Estimates, from a fitted model

Columns: ML-estimated refractive index; ML-estimated formation enthalpy [eV/at.]; ML-estimated shear modulus [gigapascals]; ML-estimated low-frequency dielectric constant
Mg0.22Zn0.78O | 1.87, -2.1, 45.6, 7.6
CsMgScF6 (Fd-3m) | 1.43, -3.9, 30.1, 6.7
CsPtBr3 | 2.00, -1.1, 6.2, 6.3
Ba3SbS4Cl | 2.20, -1.9, 17.1, 13
Mn0.49Co0.49Fe0.01Sn0.97Sc0.04B2O6 | 1.86, -2.3, 72, 9
(NH4)2PdCl6 | 1.77, -0.63, 7.5, 4.9
Ba2ZnP2 (Ibam) | 3.07, -1.0, 22.5, 19
H12BaTl2Se2O14 | 1.63, -1.1, 9.4, 7.9
LiAlGeH2O5 | 1.58, -2.2, 30.8, 5.8
Lu0.4Au0.6F3 | 1.53, -2.3, 12.3, 4.9
Mg0.1Al1.9O3 | 1.74, -3.5, 121, 9
B4Ge3S12 | 2.21, -0.48, 12.7, 6.4